Surrogate-model predictions

When Hf migration by the interstitial mechanism in AlN (P63mc) (wurtzite, charge +4) is calculated with ML-estimated r2SCAN, the hopping barrier for long-range diffusion is 1.86 eV.
We ran ML-HSE06 on the nearest-neighbour configuration of substitutional Li on the Al site and one Ga atom in place of a host Al atom in alpha-Al2O3 (R-3c) (remark: shallow levels aren't counted) and found that its +2/+1 charge-state transition energy above the VBM is 0.16 eV.
When Li on Hf's site next to interstitial N in baddeleyite-type HfO2 is calculated with surrogate HSE06 (remark: shallow levels aren't counted), the ε(-4/-6) − E_V is 4.31 eV.
We ran estimated HSE06 on Sc replacing a Zr atom paired with an O interstitial in monoclinic ZrO2 and found that its binding energy, neutral complex from neutral partners is 0.9 eV.
We ran ML-HSE06 on B substituting for C paired with substitutional Ta on the Si sublattice in 3C-SiC (F-43m) and found that its binding energy when E_F lies at the conduction band's bottom is 0.84 eV.
When the Li_In-V_P pair in zinc-blende InP (F-43m) is calculated with ML-predicted HSE06, the complex binding energy with E_F at mid-gap is 1.45 eV.
When substitutional Mn on the Hf sublattice beside Li on the Zr site in HfZrO4 (Pc) (an ordered alloy) is calculated with ML-predicted HSE06 (remark: shallow levels aren't counted), the -4/-5 ionization level above the VBM is 3.42 eV.
We ran ML-estimated HSE06 on a nearest-neighbor pair of an O atom at an interstitial site and a S atom occupying a Ge site in diamond-cubic Ge (Fd-3m) (remark: shallow levels aren't counted) and found that its +1/0 level relative to the VBM is 0.3 eV.
When substitutional vanadium paired with substitutional As in silicon is calculated with surrogate HSE06, the binding energy (positive if they attract) (between neutral defects) is 1.06 eV.
When the nearest-neighbour pair of Ga occupying one Mg site and one Co atom in an interstitial position in rock-salt MgO is calculated with ML-estimated HSE06, the binding energy, neutral complex from neutral partners is 1.2 eV.
When magnesium on the molybdenum site paired with a hydrogen interstitial in bulk 2H-MoS2 is calculated with estimated HSE06, the binding energy (positive if they attract) (between neutral defects) is 1.78 eV.
When N on O's site next to Sn on Ga's site in β-Ga2O3 is calculated with surrogate HSE06 (remark: shallow levels aren't counted), the transition level below conduction band (+1/0) is 2.49 eV.
When a complex of a vanadium interstitial defect and a F interstitial defect in diamond (carbon) is calculated with ML-HSE06 hybrid DFT (remark: shallow levels aren't counted), the transition level above valence band (0/-1) is 4.62 eV.
We ran surrogate HSE06 on interstitial N diffusion in ZrSiO4 (I41/amd) (zircon-type, charge +1) and found that its hopping barrier for long-range diffusion is 2.24 eV.
We ran ML-HSE06 on Si on Ga's site next to W on Ga's site in wurtzite GaN (remark: shallow levels aren't counted) and found that its transition level for +2/+1 relative to the VBM is 2.45 eV.
We ran ML-estimated HSE06 on a complex of substitutional Sr on the Si sublattice and a Zr_Si substitution in α-quartz SiO2 and found that its binding energy of the +1 complex is 0.79 eV.
We ran ML-estimated HSE06 on the V_O-Na_i pair in sinoite (Si2N2O) and found that its pair binding energy (v_O(0) + Na_i(-1) → v_O–Na_i(-1)) is 2.26 eV.
We ran ML-estimated HSE06 on substitutional Ge on the Al sublattice next to Ni on the La site in rhombohedral LaAlO3 (R-3c) (remark: shallow levels aren't counted) and found that its transition level below conduction band (+3/+2) is 5.32 eV.
We ran ML-estimated HSE06 on magnesium in place of one lanthanum atom next to tantalum replacing a lanthanum atom in A-type La2O3 (remark: shallow levels aren't counted) and found that its E(+2/+1) − E_VBM is 0.58 eV.
When a complex of a H atom at an interstitial site and an extra, interstitial Mn atom in zinc-blende CdTe (F-43m) is calculated with ML-estimated HSE06, the energy lowering upon pairing, H_i(+1) + Mn_i(+1) → H_i–Mn_i(+2) is 0.06 eV.
When antimony at a tin site paired with yttrium substituting for tin in romarchite (SnO) is calculated with ML-HSE06, the neutral complex dissociation energy is -0.17 eV.
We ran surrogate HSE06 on an interstitial Mn atom as a nearest neighbour of Ga at a site normally held by Ti in rutile TiO2 (P42/mnm) and found that its association energy for Ga_Ti(-1) + Mn_i(+3) → Ga_Ti–Mn_i(+2) is 0.52 eV.
We ran ML-HSE06 on interstitial N immediately neighbouring the Zn_Sc substitutional defect in bixbyite Sc2O3 (remark: shallow levels aren't counted) and found that its E(0/-1) − E_VBM is 3.08 eV.
We ran ML-estimated HSE06 on Zn occupying one B site adjacent to C on the N sublattice in cubic BN and found that its binding energy (positive if they attract) (C_N(0) + Zn_B(-1) → C_N–Zn_B(-1)) is 0.27 eV.